Within ML-r2SCAN, tetragonal Rh₄InGe₃ (space group I4/mmm, No. 139) is found to have a predicted bandgap energy of 0.0 eV. Within ML-r2SCAN, the (100) orthorhombic Sc₂Zr₂O₇ surface (space group Cmc2₁, No. 36) (from the bulk band edges) is found to have an ionisation energy of 6.1 eV. a-Y₁₆.₄Ga₉.₅Ti₉.₂Sc₃.₁O₆₁.₈ was studied in ML-r2SCAN+rVV10 (remark: a learned potential made the glass), where its energy of formation from the elements equals -3.3 eV per atom. the (01-15) rhombohedral La₂FeGe₄IrPd₂Ru surface (space group R3, No. 146) was studied in ML-PBEsol, where its surface energy equals 1.3 J m⁻². monoclinic Fe₁₃O₂₀ (space group P2₁/c, No. 14) was studied in ML-r2SCAN+U+rVV10, where its predicted bandgap energy equals 0.5 eV. tetragonal Ca₂Ag₄AlSn₃ (space group P-4m2, No. 115) was studied in ML-r2SCAN, where its predicted bandgap energy equals 0.0 eV. Within ML-r2SCAN+rVV10 with HSE06 band edges, the CoSi₂ (110)/monolayer antimonene junction (remark: this method failed a lab check) is found to have a φBn of 0.8 eV. the interface between CoAl and CdS (10-10) was studied in ML-r2SCAN, where its interfacial energy equals 1.0 J m⁻². Within ML-r2SCAN, tetragonal PdAlSb (space group P4/mmm, No. 123) is found to have a formation energy from the elements of -0.4 eV per atom. Within ML-r2SCAN with HSE06 band edges, the Li_Ca defect in walstromite (BaCa₂Si₃O₉) (remark: further charges may be stable) is found to have a (0/-) acceptor level above the valence band of 1.7 eV. crystalline HfW on amorphous HfO2 with 2 O/nm² between them was studied in ML-r2SCAN (remark: a learned potential made the glass; this method failed a lab check), where its effective workfunction Φ_eff equals 3.7 eV. amorphous S67P21Ga12 oxide was studied in ML-r2SCAN+rVV10 (remark: a learned potential made the glass), where its modulus of elasticity equals 45 GPa. Within ML-r2SCAN+rVV10 with HSE06 band edges, B1 LaBi (100)/rhombohedral AgScO₂ (0001), lattice match 3 (remark: this method failed a lab check) is found to have a φBn of 2.1 eV. Within ML-r2SCAN, MgZnIn2F6 (space group Fm-3m) (remark: without LO-TO splitting) is found to have a maximum zone-center phonon frequency (no LO-TO splitting) of 459 cm⁻¹. Within ML-r2SCAN, the (110) tetragonal Fe₅In₃Pt₂ surface (space group P4/mbm, No. 127) is found to have a meta-GGA (r2SCAN) adsorption energy for *H of -0.5 eV. orthorhombic Ba₂LaNi₂AlO₇ (space group Ima2, No. 46) was studied in ML-r2SCAN+U, where its valence-band hole effective mass equals 1.3 mₑ. a-Zr₁₇.₈Hf₁₂.₅Nb₂.₆O₆₇.₁ was studied in ML-r2SCAN+rVV10 (remark: a learned potential made the glass), where its ρ equals 7.0 g/cm^3. The (101) surface of TiTaVO6 (space group P-421m) was studied in ML-r2SCAN, where its ionisation energy equals 5.1 eV. Within ML-r2SCAN, monoclinic LiYTiS₂O₂ (space group C2/m, No. 12) is found to have an optical dielectric constant of 6.4. Within ML-r2SCAN, a-Bi₁₉.₅W₉.₁Te₅O₆₆.₄ (remark: a learned potential made the glass) is found to have an εs of 23. a-Nb₁₇.₁Ti₄.₉W₄.₆Si₂.₃O₇₁.₁ was studied in ML-r2SCAN (remark: a learned potential made the glass), where its εs equals 18. Within ML-r2SCAN+D3, a-GeTeSe (atomic ratio Ge:Te:Se = 43:47:10) (remark: a learned potential made the glass) is found to have a form. energy of 0.0 eV per atom. Within ML-r2SCAN+rVV10, the As (0001)/monolayer TiS₃ junction is found to have a work of separation without relaxation of 0.3 J m⁻². monoclinic PbGeO₄ (space group P2/c, No. 13) was studied in ML-r2SCANh, where its optical dielectric constant equals 5.2. a CuAu (101)/Al-ended γ-LiAlO2-structured LiAlO₂ (101) stack was studied in ML-r2SCAN+rVV10 with HSE06 band edges, where its φBn equals 3.5 eV. Within ML-r2SCAN, Cs4LiCu3F14 (space group P4mm) is found to have a me* of 6 mₑ. Within ML-r2SCAN+rVV10 with HSE06 band edges, cubic ScPt₃ (100)/B1 LiH (100) (remark: this method failed a lab check) is found to have a φBn of 1.0 eV. Within ML-r2SCAN, crystalline Ba3Ti on amorphous Al2O3 with 2 O/nm² between them (remark: a learned potential made the glass) is found to have an ideal work of separation with unrelaxed surfaces of 2.8 J m⁻². Within ML-r2SCAN+rVV10 with HSE06 band edges, K(110) on Ta2O5(100) (B-type pentoxide structure) is found to have a φBn of 0.2 eV. triclinic Li₄Cu₂Bi₂WO₁₀ (space group P-1, No. 2) was studied in ML-HSE06, where its predicted bandgap energy equals 3.2 eV. the (10-1) monoclinic LiAgIn₂Te₄ surface (space group Pc, No. 7) was studied in an ML model of the study of adsorption in HSE06+D4 (starting from r2SCAN's structures), where its Cl adsorption energy (HSE06+D4) equals -0.1 eV. Within an ML model of a dielectric-dependent hybrid+SOC, the junction between KTaO₃ and Y₀.₅Bi₀.₅Al₀.₂₅Sc₀.₇₅O₃, (001) orientation, at the in-plane lattice constant of CaHfO₃ (remark: this method failed a lab check) is found to have a conduction band step from the first layer to the second layer of 1.3 eV.